Neural-network predictions for materials that may not exist (not simulated directly):

SnK11GeAs6Br18Cl15 (space group Cc, no. 9) was studied in ML-r²SCAN+rVV10 shifted to the HSE06 gap, where its refractive index n in the crystallographic c direction at λ = 589 nm equals 2.16.
Within ML-r²SCAN+rVV10 shifted to the HSE06 gap, ZrNCl (space group Pmmn, no. 59) is found to have a refractive index n in the crystallographic c direction at λ = 589 nm of 2.09.
AlHS2 (space group Pna21) was studied in ML-r²SCAN+rVV10 shifted to the HSE06 gap, where its refractive index n in the crystallographic c direction at λ = 589 nm equals 2.10.
YF3 (space group P63cm, no. 185) was studied in ML-r²SCAN shifted to the HSE06 gap, where its refractive index n in the crystallographic c direction at λ = 589 nm equals 1.56.
AlNaCs2F6 (space group Cmcm, no. 63) was studied in ML-r²SCAN shifted to the HSE06 gap, where its refractive index n in the crystallographic c direction at λ = 589 nm equals 1.47.
Within ML-r²SCAN shifted to the HSE06 gap, HfLi2BaF8 (space group Pmmm, no. 47) is found to have a refractive index n in the crystallographic c direction at λ = 589 nm of 1.51.
YInTeWO8 (space group P-31c) was studied in ML-r²SCAN shifted to the HSE06 gap, where its refractive index n in the crystallographic c direction at λ = 589 nm equals 2.36.
Within ML-r²SCAN+rVV10 shifted to the HSE06 gap, NpAgCl6 (space group P-31m, no. 162) is found to have a refractive index n in the crystallographic c direction at λ = 589 nm of 2.22.
Within ML-r²SCAN+rVV10 shifted to the HSE06 gap, PHS2 (space group Pna21, no. 33) is found to have a refractive index n in the crystallographic c direction at λ = 589 nm of 2.32.
Within ML-r²SCAN+rVV10 shifted to the HSE06 gap, Ca2BaPo3 (space group P-3m1, no. 164) is found to have a refractive index n in the crystallographic c direction at λ = 589 nm of 2.98.
Within ML-r²SCAN shifted to the HSE06 gap, Ca2Ga2Ge2O9 (space group Pbcn) is found to have a refractive index n in the crystallographic c direction at λ = 589 nm of 1.77.
RbSnF4 (space group Pm) was studied in ML-r²SCAN+U shifted to the HSE06 gap, where its refractive index n in the crystallographic c direction at λ = 589 nm equals 1.54.
Within ML-r²SCAN shifted to the HSE06 gap, HfNa2SrF8 (space group Pmmm, no. 47) is found to have a refractive index n in the crystallographic c direction at λ = 589 nm of 1.47.
Pu2RaRb2O7 (space group I4/mmm, no. 139) was studied in ML-r²SCAN shifted to the HSE06 gap, where its refractive index n in the crystallographic c direction at λ = 589 nm equals 2.11.
La5NiSe8 (space group I-4) was studied in ML-r²SCAN+rVV10 shifted to the HSE06 gap, where its refractive index n in the crystallographic c direction at λ = 589 nm equals 3.01.
SnRbCsGeI4Br2 (space group P21, no. 4) was studied in ML-r²SCAN shifted to the HSE06 gap+SOC, where its refractive index n in the crystallographic c direction at λ = 589 nm equals 2.74.
W2NiCrO8 (space group Cmmm, no. 65) was studied in ML-r²SCAN+U shifted to the HSE06 gap, where its refractive index n in the crystallographic c direction at λ = 589 nm equals 2.62.
Within ML-r²SCAN shifted to the HSE06 gap, NiLi2O2 (space group P43212, no. 96) is found to have a refractive index n in the crystallographic c direction at λ = 589 nm of 1.95.
Cu2ErGdO2Te2 (space group P4mm, no. 99) was studied in ML-r²SCAN shifted to the HSE06 gap, where its refractive index n in the crystallographic c direction at λ = 589 nm equals 3.03.
Within ML-r²SCAN shifted to the HSE06 gap, Bi2Cd4VAsO12 (space group Cm, no. 8) is found to have a refractive index n in the crystallographic c direction at λ = 589 nm of 2.23.
BiGaSr2Se5 (space group Cmc21, no. 36) was studied in ML-r²SCAN+rVV10 shifted to the HSE06 gap, where its refractive index n in the crystallographic c direction at λ = 589 nm equals 3.12.
ScCoO2F2 (space group Pmm2, no. 25) was studied in ML-r²SCAN+U+rVV10 shifted to the HSE06 gap, where its refractive index n in the crystallographic c direction at λ = 589 nm equals 1.85.
NaPt2S3 (space group R-3m) was studied in ML-r²SCAN shifted to the HSE06 gap, where its refractive index n in the crystallographic c direction at λ = 589 nm equals 2.77.
Within ML-r²SCAN+U shifted to the HSE06 gap, Cr2CuNaO4 (space group P-6m2, no. 187) is found to have a refractive index n in the crystallographic c direction at λ = 589 nm of 2.13.